Estimates for ideal, clean interfaces

Compound; Functional; Remark; Interfacial work of separation [J/m²]
Pnma CsPbBr3(010) on top of F-43m AlP(110); ML-r2SCAN+rVV10; -; 0.7
P6/mmm ScB2(11-20) on top of Cmcm YGe(001); ML-r2SCAN+rVV10; -; 2.9
Pm-3m ScRh3(110) on top of Pnma SrNbO3(010); ML-r2SCAN+rVV10; -; 3.1
I4/mmm Pt2Si(101) on top of I41/amd CaCrO4(101); ML-r2SCAN+rVV10; this method failed a lab check: work of separation; 0.6
Pm-3m Ba3SnO(111) on P63/mmc Co(0001); ML-r2SCAN+rVV10; -; 2.3
Pm-3m HfRu(111) on top of P-3c1 Mg4Ta2O9(0001); ML-r2SCAN+rVV10; this method failed a lab check: work of separation; 1.6
P-6m2 TaN(10-10) on top of Pm-3m CuAu3(100); ML-r2SCAN+rVV10; -; 1.8
I4/mmm Bi2O2Se(103) on top of R-3c AlF3(11-20); ML-r2SCAN+rVV10; -; 0.6
Pm-3m NbIr3(100) on top of F-43m AlP(100); ML-r2SCAN+rVV10; this method failed a lab check: work of separation; 4.3
Fm-3m NiSi2(110) on top of C2/m NbAs2(001); ML-r2SCAN+rVV10; -; 2.7
Immm RbO(013) on top of F-43m InAs(110); ML-r2SCAN+rVV10; -; 0.4
C2/m NbSb2(20-1) on top of Fm-3m CoSi2(111); ML-r2SCAN+rVV10; -; 1.7
Ca(111) on MgB-ended MgB2(10−14) (aluminium diboride structure); ML-r2SCAN+rVV10; this method has passed no lab check, and failed one on pairs that react; 2
Ce(001) on Si-ended Mo5Si3(110) (W5Si3 structure); ML-r2SCAN+rVV10; this method has passed no lab check, and failed one on pairs that react; 3
Pmmn Cu3Sn(001) on top of R-3m KYS2(10-14); ML-r2SCAN+rVV10; this method failed a lab check: work of separation; 0.6
P21/m MoTe2(001) on top of I4/mcm CoSn2(100); ML-r2SCAN+rVV10; -; 0.6
P4/mbm V3B2(201) on top of Fm-3m SrF2(110); ML-r2SCAN+rVV10; this method failed a lab check: work of separation; 0.9
I4/mmm TiGa3(101) on Fm-3m Al(100); ML-r2SCAN+rVV10; -; 2.3
P42/mnm IrO2(101) on top of Pmc21 AlInN2(110) [wurtzite (10-10)]; ML-r2SCAN+rVV10; this method failed a lab check: work of separation; 1.7
R-3m Ti8C5(01-12) on top of F-43m AlSb(110); ML-r2SCAN+rVV10; this method failed a lab check: work of separation; 1.8
Im-3m Nb(110) on P63mc BeO(11-20); ML-r2SCAN+rVV10; this method failed a lab check: work of separation; 1.3
Cu(001) on GeO2(101) (rutile structure); ML-r2SCAN+rVV10; this method failed a lab check: a work of adhesion's change between two substrates; 1.7
P63/mmc Ti2AlC(0001) on top of Pnma Cr3C2(001); ML-r2SCAN+rVV10; -; 4.8
Pm-3m Ti3InN(111) on Fm-3m Ba2MgWO6(111); ML-r2SCAN+rVV10; this method failed a lab check: work of separation; 1.7